## vanadium beryllium boride V$_{3}$BeB$_{5}$ (space group P-1)
ML-r²SCAN results
electron-phonon resistivity at 300 K: 13.5 μΩ·cm

## non-crystalline germanium-selenium-sulfur (6 at.% Ge, 16 at.% Se and 78 at.% S)
ML-r2SCAN with HSE06's shift results
remark: a learned potential made the glass; this method failed a lab check
estimated optical band gap E$_{g}$ from the Tauc plot: 2.25 eV

## intermetallic ZrNbAg$_{2}$W$_{2}$ (space group F-43m)
ML-r²SCAN results
remark: without LO-TO splitting
maximum zone-center phonon frequency (no LO-TO splitting): 253 cm-1

## Na$_{2}$GeCl$_{6}$ (space group Fm-3m)
ML-r2SCAN+rVV10 results
estimated band gap: 2.34 eV

## Bi (space group Im-3m), dilute Y solute
ML-r²SCAN results
dissolution energy from the elemental solute: -1.60 eV

## monolayer Bi2Se3 on HfN(100)
ML-r2SCAN+rVV10 with HSE06 band edges results
remark: this method failed a lab check
electron barrier height: -0.88 eV

## amorphous Si81Mg14Ca5 oxynitride with 39% N
ML-r²SCAN results
remark: a learned potential made the glass
ΔE$_{form}$: -2.13 eV/atom

## cesium rubidium calcium hydride CsRbCa$_{2}$H$_{6}$ (space group R3)
ML-r²SCAN results
κ$_{L}$ (avg., isotopically pure, 300 K, r2SCAN-BTE): 2.66 W/(m K)

## calcium magnesium tin sulfide Ca$_{2}$MgSn$_{3}$S$_{6}$ (space group P-3m1), (01-14) face
ML-r2SCAN+rVV10 results
ionization potential: 4.20 eV

## Mg2ReSi6 (space group C222)
ML-r²SCAN results
bulk modulus B: 123 GPa

## inverse perovskite Sr$_{3}$GeO (space group Pnma), O vacancy (VO)
an ML model of the study of a defect (r2SCAN, against HSE06's band edges) results
remark: further charges may be stable
defect formation enthalpy at mid-gap E$_{F}$ under the growth conditions most favourable to the defect: 0.79 eV

## Fm-3m PrN(100) on P41212 SiO2(100)
ML-r2SCAN+rVV10 with HSE06 band edges results
remark: 4f levels left out
valence band offset (PrN relative to SiO$_{2}$): 3.40 eV